Surrogate-model predictions

Within estimated DFT-HSE06, a gallium dopant on a carbon site paired with a hydrogen interstitial defect (Ga_C–H_i) in 4H-SiC (space group P6_3mc, No. 186) is found to have an E_b for neutral pair from neutral constituents (> 0 is attractive) of 2.71 eV.
Within ML-DFT-HSE06, a sulfur dopant on a nitrogen site paired with a sodium interstitial defect (S_N–Na_i) in GaN is found to have an E_b for Fermi energy at the conduction band edge (> 0 is attractive) of -0.42 eV.
An indium dopant on a tungsten site paired with a nitrogen dopant on a selenium site (In_W–N_Se) in 2H-WSe2 was studied in ML-estimated DFT-HSE06, where its E_b for neutral pair from neutral constituents (> 0 is attractive) equals 0.41 eV.
Within estimated DFT-HSE06, a fluorine dopant on an oxygen site paired with a tellurium dopant on an oxygen site (F_O–Te_O) in HfO2 (space group Pca2_1, No. 29) is found to have an E_b for (F_O–Te_O)¹⁺ from F_O¹⁺ + Te_O⁰ (> 0 is attractive) of 0.37 eV.
A zirconium dopant on an aluminum site paired with a nitrogen interstitial defect (Zr_Al–N_i) in corundum (Al2O3) was studied in estimated DFT-HSE06, where its E_b for (Zr_Al–N_i)¹⁺ from Zr_Al¹⁺ + N_i⁰ (> 0 is attractive) equals 0.55 eV.
A carbon dopant on an oxygen site paired with a sodium dopant on a silicon site (C_O–Na_Si) in alpha-quartz SiO2 (space group P3_221, No. 154) was studied in ML-DFT-HSE06, where its E_b for (C_O–Na_Si)⁵⁻ from C_O²⁻ + Na_Si³⁻ (> 0 is attractive) equals -3.52 eV.
Within estimated DFT-HSE06, a hafnium dopant on an indium site paired with a vacancy on the phosphorus sublattice (Hf_In–V_P) in InP is found to have an E_b for (Hf_In–V_P)²⁺ from Hf_In¹⁺ + V_P¹⁺ (> 0 is attractive) of -0.26 eV.
Within ML-DFT-HSE06, a vacancy on the lanthanum sublattice paired with a vacancy on the lanthanum sublattice (V_La–V_La) in rhombohedral perovskite LaAlO3 is found to have an E_b for (V_La–V_La)⁶⁻ from V_La³⁻ + V_La³⁻ (> 0 is attractive) of -1.33 eV.
A fluorine dopant on an oxygen site paired with a manganese interstitial defect (F_O–Mn_i) in cubic In2O3 was studied in ML-estimated DFT-HSE06, where its E_b for (F_O–Mn_i)⁴⁺ from F_O¹⁺ + Mn_i³⁺ (> 0 is attractive) equals -1.07 eV.
Zr on Zn's site next to a vacancy of O in wurtzite ZnO (space group P63mc) was studied in ML-predicted DFT-HSE06, where its E_b for (Zr_Zn–V_O)⁴⁺ from Zr_Zn²⁺ + V_O²⁺ (> 0 is attractive) equals -1.85 eV.
Within ML-estimated DFT-HSE06, Mg on Ga's site next to interstitial Na in zinc-blende GaAs (space group F-43m) is found to have an E_b for Fermi energy at the valence band edge (> 0 is attractive) of 0.39 eV.
Within ML-predicted DFT-HSE06, Ag on Si's site next to N on Si's site in diamond cubic Si (space group Fd-3m) is found to have an E_b for (Ag_Si–N_Si)¹⁺ from Ag_Si⁰ + N_Si¹⁺ (> 0 is attractive) of 1.61 eV.